Estimates, from a fitted model

Columns: ML-estimated E_g [eV]; ML-estimated total thermal conductivity [W/(cm K)]; ML-estimated formation energy [eV/atom]; ML-estimated high-frequency dielectric constant; ML-estimated atomic volume Ω [Å³]
PbS$_{0.95}$O$_{0.05}$, 0.49 0.018 -0.52 17 25.8
molybdenum tetrabromide (MoBr$_{4}$), 1.10 0.018 -0.68 5.6 28.6
Pb0.3Sn0.7Se0.3S0.7, 0.88 0.0050 -0.50 16 25.5
O$_{7}$Pb$_{2}$Tb$_{2}$, 2.63 0.016 -2.33 5.0 13.71
BaFe$_{2}$In$_{3}$P$_{3}$Sb$_{2}$, 0.31 0.017 -0.45 16 23.6
Ru$_{0.85}$Os$_{0.15}$S$_{1.9}$, 1.37 0.14 -0.68 14 14.71
CsZn3.5Cd0.5As3, 0.83 0.011 -0.38 10 23.6
CCsFO$_{3}$Sr, 6.36 0.012 -2.64 2.5 17.65
Rb2LiYBr6, 5.61 0.0058 -2.12 3.0 32.7
Si$_{0.05}$Ge$_{0.95}$, 0.77 0.15 -0.03 16 22.5
Be$_{4}$NaO$_{7}$Ta, 5.24 0.033 -2.97 3.3 9.18
Co$_{3}$Ga$_{5}$O$_{15}$Zn$_{3}$, 2.65 0.053 -1.91 4.2 10.12
Ag$_{2}$BaS$_{4}$Si, 2.40 0.0054 -1.06 5.5 22.8
CsScTe$_{2}$, 1.78 0.012 -1.46 6.6 35.9
Er$_{3}$S$_{6}$Y, 2.30 0.018 -2.35 6.3 22.8
P$_{2}$S$_{11}$Tl$_{4}$ (P$\bar{1}$), 2.29 0.0077 -0.33 5.8 25.7
KSc$_{1.7}$Ga$_{0.3}$F$_{7}$, 8.78 0.026 -3.90 2.1 14.08
Pb0.95Cd0.05I2 (P63mc), 2.44 0.0048 -0.60 7.0 41.0
As$_{2}$Cd$_{3}$P$_{2}$Sn$_{3}$, 0.44 0.013 -0.16 16 24.3
F$_{6}$GaK$_{2}$Na, 8.89 0.029 -3.13 1.9 13.97
InLaRb$_{2}$Te$_{4}$, 1.93 0.0059 -1.19 5.9 38.7
Ce$_{3}$O$_{7}$Ru, 1.37 0.025 -3.12 5.9 13.69
Bi$_{0.95}$Ir$_{0.05}$ClO, 2.82 0.010 -1.31 5.9 18.62
Al$_{3}$Cs$_{9}$Dy$_{4}$Ga$_{6}$O$_{24}$, 4.86 0.016 -2.69 3.2 17.41